Machine-learning estimates, not calculations

zinc-blende GaAs, Si_As substitution beside a Sb atom occupying a Ga site by estimated HSE06 => E_B (neutral) 2.27 eV
BAs [F-43m], Lu substituting B and migrating via a B vacancy [-3], zinc-blende by ML-estimated r2SCAN => rate-limiting migration barrier 3.83 eV
w-AlN, Na interstitial beside Li replacing an Al atom by ML-HSE06 => complex binding energy for total charge +1 0.8 eV
CdTe, Si_Cd + V_Cd complex, q = 0, zinc-blende by estimated r2SCAN => activation energy for migration 1.99 eV